Within ML-r2SCAN+rVV10, PaY$_2$Cs$_2$Se$_6$ (C2/m, No. 12) (remark: without LO-TO splitting) is found to have a highest phonon wavenumber at q = 0 (without LO–TO splitting) of 208 cm⁻¹. NbBeLaCaO$_6$ (Pc, No. 7) was studied in ML-r2SCAN+U (remark: without LO-TO splitting), where its highest phonon wavenumber at q = 0 (without LO–TO splitting) equals 854 cm⁻¹.